Estimated by a model fitted to DFT

rutile GeO2, F substituting for O paired with Mg substituting for Ge / ML-HSE06 (remark: shallow levels aren't counted) / ε(0/-1) referenced to the valence band edge: 0.87 eV